Estimated by a model fitted to DFT

We ran ML-r2SCAN+rVV10 on a cubic CoSi (110)/orthorhombic CrB (010) junction and found that its work of separation is 3.99 J/m². When Pbcn V2C(010) on P-3m1 Ni2In3(01-11) is calculated with ML-r2SCAN+rVV10, the work of separation is 2.87 J/m². We ran ML-r2SCAN+rVV10 on a tetragonal ZnGa2Te4 (100)/δ-UO3 (110) junction and found that its work of separation is 0.55 J/m². We ran ML-r2SCAN+rVV10 on a bcc Cs (100)/rock-salt HoS (100) junction and found that its work of separation is 0.47 J/m². We ran ML-r2SCAN+rVV10 on Im-3m W(111) on Pm-3m TiRu(110) and found that its work of separation is 4.52 J/m². We ran ML-r2SCAN+rVV10 on a tetragonal WSi2 (001)/orthorhombic Fe3Al2Si4 (001) junction and found that its work of separation is 3.9 J/m². When P6/mmm LaCu2(0001) on R-3m B13C2(0001) is calculated with ML-r2SCAN+rVV10, the work of separation is 3.23 J/m². When a rhombohedral SrSn2As2 (0001)/fcc Cu (111) junction is calculated with ML-r2SCAN+rVV10, the work of separation is 1.35 J/m².